## ZnO(112̄0) with a KMgF₃(100) overlayer
ML-r2SCAN+rVV10 with HSE06 band edges results
band offset VBM(KMgF₃) − VBM(ZnO): -3.09 eV